Compound  Space group  Functional  Plasma frequency [eV]
Hf8Sc2V6Sb3C13  P21/m  ML-r2SCAN  2.27
GaIr2Mn4Ru  #119  ML-r2SCAN  2.81
Cu5FeZn2  #55  ML-r2SCAN  4.66
B2HfMg2Mn5  #127  ML-r2SCAN  3.02
CoGaMnPt  #216  ML-r2SCAN  5.58
BaIrSr6  #15  ML-r2SCAN  1.72
InPrPt4  #216  ML-r2SCAN  3.46
AgAl4Ni2Sr5  #12  ML-r2SCAN  2.70
Nb12Sb2SiSn  #5  ML-r2SCAN  2.53
Ba2ZnIr4Si3  P-4m2  ML-r2SCAN  3.61
Te5TlZr4  #187  ML-r2SCAN  2.22
Ta4Ti4InRh2W2  P3m1  ML-r2SCAN  2.84
Ca2LaNi9  #166  ML-r2SCAN  2.75
Au5Co2Fe3Ga2  #42  ML-r2SCAN  4.93
HfZr13P3Se4N4  C2  ML-r2SCAN+rVV10  2.37
Ca3Zn8Sb  P3m1  ML-r2SCAN  3.76
Co4RuZr5  #123  ML-r2SCAN  3.92
Mg2VGe2Pd2Au2  P4/mmm  ML-r2SCAN  3.94
LaScPt2Ga  I-4m2  ML-r2SCAN  3.86
Ca56Pt15Sn7Tm2  #12  ML-r2SCAN  1.56
CoRh5Y6  #65  ML-r2SCAN  3.40
ZrNiPt13Rh  I-4m2  ML-r2SCAN  4.11
AlC3Zr4  #194  ML-r2SCAN  3.14
La3ZnSi3  Imm2  ML-r2SCAN  2.28